Estimates, from a fitted model

For each compound: ML-estimated linear thermal expansion coefficient [10⁻⁶ K⁻¹]; ML-estimated room-temperature thermal conductivity [W/(cm K)]
ZnCrO4 is 10.3 0.0352
Y0.778Lu0.219Yb0.003V0.9P0.1O4 is 4.7 0.064
Re0.1Ir0.9 (P63/mmc) is 6.1 0.83
Sr0.8Eu0.2CsF2.8O0.1 is 21.3 0.0112
MgZnSi2As4 is 5.6 0.079
SbFeO3 is 8.9 0.051
NaCrIr2O6 is 8.3 0.065
Ca2MnP2 is 13.5 0.0324
SiAl2.01H0.25O4.43F1.75 is 7.5 0.083
Sc2SnC is 10.2 0.237
LiZnAs3O9 is 8.5 0.0304
Nb2Re2O9 is 4.4 0.053
V0.4Mo0.6 is 7.1 1.03
IrP is 8.6 0.177
C13N2 is 8.3 0.86
PAl(PbO3)2 is 9.6 0.0185
Ti0.7Si0.3N is 9.6 0.243
NbCuGe2 is 11.6 0.176
MnZnH6 (R-3) is 21.0 0.0301
Li2N7 is 51.4 0.0265
NiCu2O3 is 11.4 0.066
Ca6FeP5 is 14.4 0.0233
Zn0.7Ni2.3O4 is 9.9 0.057
Sb3Ti is 13.2 0.070
TaN0.9024O0.0376 is 5.4 0.344
SeF4 is 35.9 0.0128
Zr3AlPN is 8.7 0.083
In0.84Pb0.16 is 27.9 0.356
Fe0.6953TePt0.2318 is 15.4 0.054
Gd3Si2 is 11.6 0.0227
NaH3SeO5 (Cc) is 28.0 0.0125
GaO is 7.7 0.201